Approximate values: calculated results with some random noise added.

What does approximate HSE06 give for the migration barrier in the (1 0 0) plane of F interstitial migration in ZrO2 (P2_1/c, No. 14, monoclinic, q=-1) (remark: The lowest form's or the saddle's largest moves, in the smaller cell and then in HSE06, add up to over 0.8 Å, so HSE06's value is less sure)? 1.43 eV.
If approximate r2SCAN is used for F interstitial migration in NiSi (Pnma, No. 62, orthorhombic), the resulting migration energy along [0 1 0] is 0.7 eV.
We consider vacancy-assisted diffusion of substitutional Sn on Si sites in Si (Fd-3m, No. 227, diamond-cubic, q=0) (remark: In r2SCAN, at the lowest form, the triplet lies only +0.04 eV from the closed shell before it relaxes, and it has a path only in the smaller cell), for which the approximate r2SCAN 3D migration barrier is about 0.95 eV.
For the migration barrier in the (0 1 0) plane for S interstitial migration in HfZrO4 (Pc, No. 7, ordered ferroelectric, q=-2) (remark: In r2SCAN a form with the displaced host atom further from the guest, or the host further rearranged, lies up to 0.2 eV below the lowest compact form), the approximate r2SCAN value is 1.20 eV.
The approximate HSE06 result for the migration energy along [0 0 1] of Ga interstitial migration in ZrSiO4 (I4_1/amd, No. 141, zircon-type, q=+3) is about 0.1 eV.
The 3D migration barrier for Si interstitial migration in TiO2 (I4_1/amd, No. 141, anatase, q=+4), according to approximate HSE06, is 1.8 eV.
Q: What is the approximate r2SCAN 3D migration barrier for vacancy-assisted diffusion of substitutional Si on Al sites in Al (Fm-3m, No. 225, fcc)? A: about 1.17 eV.
Note that the approximate HSE06 migration energy along [0 1 0] for vacancy-assisted diffusion of substitutional Cl on O sites in Al2O3 (C2/m, No. 12, θ-phase, q=+3) is about 2.54 eV.
If approximate r2SCAN is used for vacancy-assisted diffusion of substitutional F on O sites in GeO2 (P4_2/mnm, No. 136, rutile, q=+1), the resulting 3D migration barrier is about 3.42 eV.
Note that the approximate HSE06 3D migration barrier for In interstitial migration in Ge (Fd-3m, No. 227, diamond-cubic, q=+1) is about 1.46 eV.
Next is B interstitial migration in YF3 (Pnma, No. 62, orthorhombic, q=+3), where approximate r2SCAN puts the migration energy along [0 1 0] at about 1.53 eV.
System: Zn interstitial migration in Al2O3 (C2/m, No. 12, θ-phase, q=0); functional: approximate r2SCAN; migration energy along [0 1 0]: 0.77 eV.
As for vacancy-assisted diffusion of substitutional Nb on Ge sites in GeO2 (P4_2/mnm, No. 136, rutile, q=-3), the migration energy along [0 0 1] with approximate r2SCAN comes out at 4.07 eV.
The entry for Ca interstitial migration in CdTe (F-43m, No. 216, zinc-blende, q=+2) records the approximate r2SCAN 3D migration barrier as about 0.85 eV.
Approximate HSE06 | Ca interstitial migration in InGaZnO4 (P2/m, No. 10, ordered crystalline, q=+2) | migration energy along [0 1 0] | about 1.2 eV
With the approximate HSE06 functional, the 3D migration barrier for H interstitial migration in MgO (Fm-3m, No. 225, rock-salt, q=-1) works out to 0.76 eV.
For the migration energy along [0 1 0] of Ni migration by the interstitial mechanism in YF3 (Pnma, orthorhombic, charge +2, unpaired electrons: 2), approximate HSE06 yields 1.44 eV.
Within approximate r2SCAN, the 3D migration barrier for K interstitial migration in Y3Al5O12 (Ia-3d, No. 230, garnet, q=+1) (remark: 1 of the search's elastic bands or relaxations gave no result, which could hide a lower path) comes to 0.83 eV.
